# ML estimates (not first-principles results)

## monoclinic Na3Ta3O6(ScO3)2 (P21/m, No. 11), at a temperature of 300 K
ML-r2SCAN meta-GGA results
heat-capacity-weighted anharmonic phonon linewidth as a percentage of frequency: 4.64